Output of a DFT surrogate for known or invented materials (not simulated directly):

When RhPd2Sb6 (space group Pa-3) is calculated with ML-DFT (r2SCAN), the interband part of Im ε(ω) at a photon energy of 1.25 eV is 29. When Ag4 Ge1 Mg5 (space group P4/mmm) is calculated with ML-DFT (r2SCAN), the interband part of Im ε(ω) at a photon energy of 1.25 eV is 27. When Co1 Mg9 Pt2 (space group I41/amd) is calculated with ML-DFT (r2SCAN), the interband part of Im ε(ω) at a photon energy of 1.25 eV is 35. When Ag2 Ca1 Zn9 (space group R-3m) is calculated with ML-DFT (r2SCAN), the interband part of Im ε(ω) at a photon energy of 1.25 eV is 41. When Y6Rh2Si (space group Immm) is calculated with ML-DFT (r2SCAN), the interband part of Im ε(ω) at a photon energy of 1.25 eV is 29. We ran ML-DFT (r2SCAN) on Ce3Sc2TePt4Se2 (space group P1) and found that its interband part of Im ε(ω) at a photon energy of 1.25 eV is 12. When Co1 Mn1 Zn4 (space group C2/m) is calculated with ML-DFT (r2SCAN), the interband part of Im ε(ω) at a photon energy of 1.25 eV is 31. We ran ML-DFT (r2SCAN) on Ca3 Fe2 Ga3 Si4 Tb2 (space group P-3m1) and found that its interband part of Im ε(ω) at a photon energy of 1.25 eV is 22.